MnClO4F (P-1), (101) slab, from the bulk band edges by ML-HSE06 → ionization energy 9.00 eV
CoZnGeO4 (Cmcm), (001) slab, from the bulk band edges by ML-r2SCAN → ionization energy 5.78 eV
CoSnTe (P21/c), (10-1) slab, from the bulk band edges by ML-r2SCAN → ionization energy 4.71 eV
In5Mn2Ba3As3O10 (P-1), (11-2) slab, from the bulk band edges by ML-r2SCAN+rVV10 → ionization energy 4.01 eV